{"formula": "Sn3Al2La", "sg": "I4/mmm, No. 139", "xc": "ML-r2SCAN meta-GGA", "absorptive part of the interband relative permittivity at 5 eV": 5.32}
{"formula": "TiIr2Y", "sg": "P63/m, No. 176", "xc": "ML-r2SCAN meta-GGA", "dip reflectivity R_dip [%]": 50.3}
{"formula": "PbIn3Rb3O8", "sg": "R-3m, No. 166", "xc": "ML-r²SCAN shifted to the HSE06 gap", "absorption threshold for vertical transitions at α = 10 μm⁻¹ [eV]": 4.19}
{"formula": "Mo2TiC3", "sg": "P-6m2, No. 187", "xc": "ML-r2SCAN meta-GGA", "CIE 1976 lightness": 77.1}
{"formula": "CdCu2GeSe3Te", "sg": "Cm, No. 8", "case": "T = 300 K", "xc": "ML-r2SCAN meta-GGA", "percentage contribution of tunneling to thermal conductivity": 2.7}
{"formula": "SrYbCN2Br2", "sg": "Cm, No. 8", "xc": "ML-r2SCAN meta-GGA", "estimated minimum direct energy gap [eV]": 0.89}
{"formula": "B7H4O2SZn", "sg": "C2/c, No. 15", "xc": "ML-r²SCAN+rVV10", "estimated ∂Eg/∂(ln V) [eV]": 0.77}
{"formula": "SnRh2Ti2", "sg": "P4/mbm, No. 127", "xc": "ML-r2SCAN meta-GGA", "absorptive part of the interband relative permittivity at 0.5 eV": 55}
{"formula": "Ga8CoTb2", "sg": "P4/mmm, No. 123", "xc": "ML-r2SCAN meta-GGA", "dielectric loss factor ε″ at 633 nm wavelength": 32.2}
{"formula": "PuCe2Te6", "sg": "Immm, No. 71", "xc": "ML-r2SCAN meta-GGA", "atomic volume [Å³ per atom]": 32.3}
{"formula": "(1 1 -1) Zn2Mg2Te3Se surface", "sg": "C2, No. 5", "case": "from the bulk band edges", "xc": "ML-HSE06 hybrid DFT", "electron affinity [eV]": 3.36}
{"formula": "La8H9CoClO6", "sg": "P-1, No. 2", "xc": "ML-r²SCAN+rVV10", "n-type DOS effective mass [mₑ]": 4.3}
{"formula": "PuHBr2", "sg": "R3m, No. 160", "xc": "ML-r²SCAN+rVV10", "net spin moment [μB per atom]": 0.091}
{"formula": "Cu3O5F", "sg": "P-1, No. 2", "xc": "ML-r²SCAN+U", "transverse speed of sound [km/s]": 2.95}
{"formula": "AgNi4Zr", "sg": "F-43m, No. 216", "xc": "ML-r2SCAN meta-GGA", "opaque-surface solar absorptance α_sol [%]": 35.5}
{"formula": "MoMgO4", "sg": "I41/amd, No. 141", "xc": "ML-r2SCAN meta-GGA", "estimated minimum direct energy gap [eV]": 4.17}